These calculated values have been blurred a little, so none is exact.

In this work, the E_v(CdZnTe2) - E_v(Cu2ZnGeS4) for CdZnTe2(100) [zincblende (110)] on a Cu2ZnGeS4(110) substrate at the approximate r2SCAN+rVV10 with HSE06 band edges level is about 0.65 eV.
Property: upper limit of the migration energy for three-dimensional diffusion; system: Hf migration by the interstitial mechanism in TiO2 (P42/mnm, rutile, charge +4) (remark: In r2SCAN a form with the displaced host atom further from the guest, or the host further rearranged, lies up to 0.6 eV below the lowest compact form); approximate DFT (r2SCAN) value: 0.84 eV.
For Ba3As14(010) on an orthorhombic perovskite BaTiO3(010) substrate, the approximate r2SCAN+rVV10 with HSE06 band edges E_c(Ba3As14) - E_c(BaTiO3) is 0.06 eV.
Density functional theory with approximate r2SCAN+rVV10 puts the work of separation (WoS) for MoB(001) grown on tetragonal PbTiO3(100) (remark: this method failed a lab check: work of separation) at 1.45 J m⁻².
Approximate DFT (r2SCAN) predicts the E_m (3D) for Ge migration by the interstitial mechanism in C (Fd-3m, diamond-cubic, charge +2) to be about 5.3 eV.
In the approximate HSE06 with spin–orbit coupling description of S_i in the a-Ti0.50(Si,Ge)0.50 layer of a contact to Si0.5Ge0.5 (site 3, coordination 3 Ti + 1 Ge + 3 Si, sample 10), the ΔSBH for electrons is about -0.12 eV.
Note that the approximate DFT (r2SCAN) binding energy of the complex (energy released on pairing) for (La_{Al}–O_{i})⁺¹ from La_{Al}⁰ + O_{i}⁺¹ for La on Al's site next to interstitial O in alpha-Al2O3 (R-3c) is 0.66 eV.
The predicted barrier to migration in the [0 0 1] direction for F_{i} migration in hexagonal gallium(III) nitride (GaN) (P6_3mc, no. 186, wurtzite, singly negative), using approximate DFT (r2SCAN), is about 1.90 eV.
The approximate r2SCAN+rVV10 number for the work of separation (WoS) of Cu3Au(110) grown on Cs(110) is 1.7 J m⁻².
The approximate hybrid DFT (HSE06) number for the (-1/-3) level relative to the valence band maximum of Ca on Hf's site next to In on Hf's site in monoclinic HfO2 (P21/c) (remark: the host may rearrange around Ca_Hf–In_Hf(-1)) is about 2.25 eV.
According to approximate DFT (r2SCAN), the migration energy for two-dimensional diffusion in the (0 0 1) plane for Na migration by the interstitial mechanism in La2O3 (P-3m1, hexagonal, charge +1) equals about 1.3 eV.
